# Properties predicted by machine learning (not calculations)

cubic KCl(100)/tetragonal AgAlS₂(103) interface by ML-r2SCAN+rVV10 with HSE06 band edges => valence offset (film less substrate) -1.66 eV